| crystal | symmetry | case | theory | remark | result |
|---|---|---|---|---|---|
| TiCr3C3 | Pm-3m, cubic | - | ML-r²SCAN | - | bulk modulus 251 GPa |
| Pb3PtZrS6 | C2/c, monoclinic | - | ML-r²SCAN | - | bulk modulus 46.3 GPa |
| barium orthoplumbate (110)/cubic strontium zirconate (100) junction | - | - | ML-r2SCAN+rVV10 | this method failed a lab check | work of separation 1.73 J/m² |
| amorphous Sr0.3Al0.27Hf0.26Sc0.17O1.48 | - | - | ML-r2SCAN+rVV10 | a learned potential made the glass | formation energy -3.50 eV/atom |
| Cd9Te6H2PtBr10 | Cc | - | ML-HSEsol | without LO-TO splitting | highest zone-center phonon 1623 cm⁻¹ |
| junction between β-In0.25Ga1.75O3 and β-AlIn0.5Ga0.5O3 on β-AlGaO3(010) | - | - | an ML model of a dielectric-dependent hybrid + SOC | this method failed a lab check | hole barrier from the first layer into the second 0.00 eV |
| LiNi2Sr | Fm-3m, cubic | (1 1 1) facet | ML-RPBE | - | adsorption energy of H by RPBE -0.62 eV |
| ordered Ba0.5Sr0.5SiS3 | P4/n, tetragonal | - | ML-HSE | - | electronic permittivity 4.41 |
| Ru with B in solid solution (900 K) | - | - | ML-r²SCAN | - | free energy of segregation to grain boundaries -1.58 eV |
| Au2SbSn | Fm-3m, cubic | neutral Sb vacancy (V_{Sb}), Sb-rich | ML-r²SCAN | - | formation energy 0.36 eV |
| amorphous S0.53Si0.47 | - | - | ML-r2SCAN+rVV10 | a learned potential made the glass | Young's modulus 25.9 GPa |
| orthorhombic calcium stannate (010)/hexagonal boron nitride (0001) junction | - | - | ML-r2SCAN+rVV10 with HSE06 band edges | - | valence offset (film less substrate) -0.45 eV |